A fitted model's guesses for possibly hypothetical materials (not first-principles results):

amorphous Zn73Ga20In7 oxide by ML-r²SCAN+rVV10 (remark: a learned potential made the glass) -> Young's modulus 93 GPa
non-crystalline Hf0.87Al0.13O1.03N0.6 by ML-r²SCAN+rVV10 (remark: a learned potential made the glass) -> Young's modulus 166 GPa
a-Fe78W22 by ML-r2SCAN (remark: a learned potential made the glass; the modulus is about 15% above a fully relaxed glass's) -> Young's modulus 165 GPa
amorphous Ni44Mg40Hf16 oxide by ML-r²SCAN+rVV10 (remark: a learned potential made the glass) -> Young's modulus 123 GPa
non-crystalline HfO2-SiO2-B2O3 (43.2 mol% SiO2 and 5.3 mol% B2O3, balance HfO2) by ML-r²SCAN+rVV10 (remark: a learned potential made the glass) -> Young's modulus 90 GPa
non-crystalline Lu0.62La0.38O1.5 by ML-r²SCAN+rVV10 (remark: a learned potential made the glass) -> Young's modulus 98 GPa
non-crystalline Ni64N36 (3.156 g/cm3) by ML-r²SCAN+rVV10 (remark: a learned potential made the glass) -> Young's modulus 280 GPa
non-crystalline N46Sr30H24 (2.021 g/cm3) by ML-r²SCAN+rVV10 (remark: a learned potential made the glass) -> Young's modulus 55 GPa
non-crystalline P57B23Fe20 by ML-r2SCAN (remark: a learned potential made the glass; the modulus is about 15% above a fully relaxed glass's) -> Young's modulus 127 GPa
non-crystalline Si0.63La0.37O0.54N0.85 by ML-r²SCAN+rVV10 (remark: a learned potential made the glass) -> Young's modulus 118 GPa
amorphous Ga47Mo29Y24 oxide by ML-r²SCAN+rVV10 (remark: a learned potential made the glass) -> Young's modulus 79 GPa
non-crystalline Hf0.83Si0.17O0.8N0.8 by ML-r²SCAN+rVV10 (remark: a learned potential made the glass) -> Young's modulus 162 GPa
non-crystalline Ta86N14 (1.887 g/cm3) by ML-r²SCAN+rVV10 (remark: a learned potential made the glass) -> Young's modulus 166 GPa
non-crystalline SiO2-SrO-MgO-GeO2 (16 mol% SrO, 10 mol% MgO and 8 mol% GeO2, balance SiO2) by ML-r²SCAN+rVV10 (remark: a learned potential made the glass) -> Young's modulus 66 GPa
non-crystalline In2O3-SnO2-GeO2 (33.8 mol% SnO2 and 25.4 mol% GeO2, balance In2O3) by ML-r²SCAN+rVV10 (remark: a learned potential made the glass) -> Young's modulus 106 GPa
non-crystalline WO3/SiO2-doped ZnO (9 mol% WO3 and 5 mol% SiO2) by ML-r²SCAN+rVV10 (remark: a learned potential made the glass) -> Young's modulus 83 GPa
non-crystalline Y2O3-HfO2-La2O3 (30.5 mol% HfO2 and 15.3 mol% La2O3, balance Y2O3) by ML-r²SCAN+rVV10 (remark: a learned potential made the glass) -> Young's modulus 109 GPa
non-crystalline Al0.79Ca0.12B0.09O0.17N0.84 by ML-r²SCAN+rVV10 (remark: a learned potential made the glass) -> Young's modulus 191 GPa
non-crystalline In0.54Zn0.4Ga0.06O1.3 by ML-r²SCAN+rVV10 (remark: a learned potential made the glass) -> Young's modulus 103 GPa
non-crystalline ZnO-La2O3-SnO2 (20 mol% SnO2 and 17.6 mol% La2O3, balance ZnO) by ML-r²SCAN+rVV10 (remark: a learned potential made the glass) -> Young's modulus 91 GPa
non-crystalline Ta0.3C0.7 (2.006 g/cm3) by ML-r²SCAN+rVV10 (remark: a learned potential made the glass) -> Young's modulus 180 GPa
non-crystalline La2O3/Y2O3-doped HfO2 (4.3 mol% La2O3 and 3.2 mol% Y2O3) by ML-r²SCAN+rVV10 (remark: a learned potential made the glass) -> Young's modulus 140 GPa
amorphous As41Sb10S49 by ML-r²SCAN+rVV10 (remark: a learned potential made the glass) -> Young's modulus 17.1 GPa
non-crystalline Al0.53Si0.47O0.33N0.94 by ML-r²SCAN+rVV10 (remark: a learned potential made the glass) -> Young's modulus 218 GPa